Surrogate-model predictions

Formula  Method  Remark  Work of separation [J/m²]
CuAl(11-2) [C2/m]/ZnTe(110) [F-43m]  estimated r2SCAN+rVV10  this method failed a lab check: work of separation  1.02
MgTi2O5(001) [Cmcm]/RuP2(010) [Pnnm]  estimated r2SCAN+rVV10  -  0.86
Sc(0001)/BaF2(111) interface  estimated r2SCAN+rVV10  this method failed a lab check: a work of adhesion's change between two substrates  0.93
ThTe(110) [Pm-3m]/PtSi(100) [Pnma]  estimated r2SCAN+rVV10  -  2.42
LaPd3(100) [Pm-3m]/PbF4(001) [I4/mmm]  estimated r2SCAN+rVV10  this method failed a lab check: work of separation  6.56
NiMnSb(100) [F-43m]/MgGeP2(001) [I-42d]  estimated r2SCAN+rVV10  this method failed a lab check: work of separation  2.72
Nb(110)/N-terminated Ti3AlN(001) interface  estimated r2SCAN+rVV10  this method has passed no lab check, and failed one on pairs that react  3.58
Hf2S(0001) [P63/mmc]/Cu3Au(111) [Pm-3m]  estimated r2SCAN+rVV10  -  3.78
TaSe3(001) [P21/m]/NaTlO2(10-14) [R-3m]  estimated r2SCAN+rVV10  this method failed a lab check: work of separation  0.35
Bi3Se4(0001) [R-3m]/CaI2(0001) [P-3m1]  estimated r2SCAN+rVV10  this method failed a lab check: work of separation  0.23
Mg(0001)/α-silicon nitride-type Si3N4(10−10) interface  estimated r2SCAN+rVV10  this method failed its lab check  2.25
Ni2In3(0001) [P-3m1]/Pb(111) [Fm-3m]  estimated r2SCAN+rVV10  -  1.42